ML-DFT (r2SCAN) predicts that ZnS (001) with a TiCr₂ overlayer has a γ_int of 0.22 J m⁻².
ML-DFT (r2SCAN) gives HfMo2 on AlGaN2(000-1) a γ_int of -0.52 J m⁻².
ML-DFT (r2SCAN) predicts that GaAs (001) with a ZrAl₃ overlayer has a γ_int of 0.82 J m⁻².
ML-DFT (r2SCAN) predicts that Sc3In on ZnTe(001) has a γ_int of -0.71 J m⁻².